# Machine-learning estimates for real and hypothetical materials (not calculations)

* C2 O3 Zr4 (R-3m, rhombohedral), neutral carbon-site vacancy, carbon-rich environment: ML-r2SCAN formation energy 2.6 eV
* Bi2TiO5 (Pnma), neutral O vacancy, O-rich: ML-HSE06 formation energy 3.6 eV
* Ca2 Ge4 Nb1 Ni7 Os1 (Pnma, orthorhombic), neutral niobium-site vacancy, niobium-rich environment: ML-PBEsol formation energy 2.1 eV
* 2H delafossite silver aluminium oxide, neutral oxygen-site vacancy, oxygen-rich environment: ML-r2SCAN formation energy 5.0 eV